Surrogate-model predictions:

crystal; symmetry; case; method; formation enthalpy [eV]
Ag8 Ga4 Sc1 Zr3; Fm3̄m; neutral Ag vacancy, Ag-rich; ML-r2SCAN meta-GGA; 0.3